Properties predicted by machine learning for real and hypothetical materials.

[ML-r²SCAN+rVV10 with HSE06 band edges] tetragonal Si₃Ge(112) [diamond structure (110)] deposited on tetragonal Sr₃Ti₂O₇(001): Ev(film) - Ev(substrate) = 3.26 eV
[ML-r²SCAN+rVV10 with HSE06 band edges] orthorhombic Sr₃Sn₂O₇(100) deposited on trigonal SrMg₂Bi₂(0001): Ev(film) - Ev(substrate) = -4.07 eV
[ML-r²SCAN+rVV10 with HSE06 band edges] orthorhombic InSbS₃(001) deposited on cubic LaAlO₃(110): Ev(film) - Ev(substrate) = 1.12 eV
[ML-r²SCAN+rVV10 with HSE06 band edges] post-perovskite CaPtO₃(110) deposited on orthorhombic CsO(011): Ev(film) - Ev(substrate) = -0.52 eV
[ML-r²SCAN+rVV10 with HSE06 band edges] tetragonal InGaP₂(100) [zincblende (110)] deposited on layered LiNbO₂(0001): Ev(film) - Ev(substrate) = -1.31 eV
[ML-r²SCAN+rVV10 with HSE06 band edges] orthorhombic ThSe₂(101) deposited on cubic InP(111)A, fit 3: Ev(film) - Ev(substrate) = -0.32 eV
[ML-r²SCAN+rVV10 with HSE06 band edges] tetragonal CuAlS₂(110) deposited on cubic BaZrO₃(110): Ev(film) - Ev(substrate) = 2.43 eV
[ML-r²SCAN+rVV10 with HSE06 band edges] scheelite CaWO₄(001) deposited on cubic GaAs(111)A, fit 3: Ev(film) - Ev(substrate) = -4.66 eV
[ML-r²SCAN+rVV10 with HSE06 band edges] tetragonal Ba₃SiO₅(110) deposited on monoclinic In₆S₇(001): Ev(film) - Ev(substrate) = -1.53 eV
[ML-r²SCAN+rVV10 with HSE06 band edges] TiO₂(110) (P4₂/mnm) deposited on cubic BaF₂(111): Ev(film) - Ev(substrate) = 2.37 eV
[ML-r²SCAN+rVV10 with HSE06 band edges] rhombohedral CdCl₂(0001) deposited on wurtz-stannite AgCd₂GaS₄(110), fit 2: Ev(film) - Ev(substrate) = -2.45 eV
[ML-r²SCAN+rVV10 with HSE06 band edges] orthorhombic BaSiO₃(001) deposited on rhombohedral Bi₂Te₂Se(0001): Ev(film) - Ev(substrate) = -1.42 eV
[ML-r²SCAN+rVV10 with HSE06 band edges] cubic Rb₂Te(110) deposited on zinc-blende ZnTe(100): Ev(film) - Ev(substrate) = -0.54 eV
[ML-r²SCAN+rVV10 with HSE06 band edges] cubic BaSnO₃(110) deposited on rhombohedral AlF₃(101̄4): Ev(film) - Ev(substrate) = 3.45 eV
[ML-r²SCAN+rVV10 with HSE06 band edges] α-GaGeTe(0001) deposited on monoclinic As₂S₃(010): Ev(film) - Ev(substrate) = 1.51 eV
[ML-r²SCAN+rVV10 with HSE06 band edges] Fdd2 Sr3P4(100) on P4mm BaTiO3(110): Ev(film) - Ev(substrate) = 2.85 eV
[ML-r²SCAN+rVV10 with HSE06 band edges] trigonal CaO₂H₂(0001) deposited on cubic GaP(110): Ev(film) - Ev(substrate) = -0.52 eV
[ML-r²SCAN+rVV10 with HSE06 band edges] orthorhombic GeSe(100) deposited on tetragonal InGaP₂(100) [zincblende (110)]: Ev(film) - Ev(substrate) = 0.22 eV
[ML-r²SCAN+rVV10 with HSE06 band edges] tetragonal ZrO₂(001) deposited on tetragonal SrO₂(001): Ev(film) - Ev(substrate) = -1.63 eV
[ML-r²SCAN+rVV10 with HSE06 band edges] cubic NaBr(100) deposited on rock-salt LiF(100): Ev(film) - Ev(substrate) = 3.12 eV
[ML-r²SCAN+rVV10 with HSE06 band edges] rock-salt NdN(100) deposited on cubic BaO(100) (remark: 4f levels left out): Ev(film) - Ev(substrate) = 1.77 eV
[ML-r²SCAN+rVV10 with HSE06 band edges] orthorhombic BiVO₄(010) deposited on CsCl-type TlCl(110), fit 3: Ev(film) - Ev(substrate) = -1.63 eV
[ML-r²SCAN+rVV10 with HSE06 band edges] hexagonal SrAgP(101̄0) deposited on hexagonal WSe₂(0001): Ev(film) - Ev(substrate) = 1.21 eV
[ML-r²SCAN+rVV10 with HSE06 band edges] I-42m Ag2ZnSnS4(110) on Fm-3m KF(100): Ev(film) - Ev(substrate) = 3.15 eV
[ML-r²SCAN+rVV10 with HSE06 band edges] Fm-3m NaI(110) on Pnma BiF3(100): Ev(film) - Ev(substrate) = 2.85 eV
[ML-r²SCAN+rVV10 with HSE06 band edges] orthorhombic BeSiN₂(010) deposited on cubic ZrO₂(111): Ev(film) - Ev(substrate) = 0.96 eV
[ML-r²SCAN+rVV10 with HSE06 band edges] Pm-3m BaSnO3(110) on P63/mmc AgCoO2(10-10): Ev(film) - Ev(substrate) = -1.51 eV
[ML-r²SCAN+rVV10 with HSE06 band edges] rhombohedral CdCN₂(112̄0) deposited on orthorhombic Sb₂S₃(100): Ev(film) - Ev(substrate) = 0.13 eV
[ML-r²SCAN+rVV10 with HSE06 band edges] SnSe(010) (Cmcm) deposited on kesterite Cu₂ZnGeTe₄(001): Ev(film) - Ev(substrate) = 0.04 eV
[ML-r²SCAN+rVV10 with HSE06 band edges] tetragonal TeO₂(110) deposited on rhombohedral InGaZnO₄(112̄0): Ev(film) - Ev(substrate) = 0.33 eV
[ML-r²SCAN+rVV10 with HSE06 band edges] cubic BP(110) deposited on cubic PbSe(110): Ev(film) - Ev(substrate) = -0.17 eV
[ML-r²SCAN+rVV10 with HSE06 band edges] orthorhombic CaH₂(011) deposited on tetragonal ScVO₄(101): Ev(film) - Ev(substrate) = 2.27 eV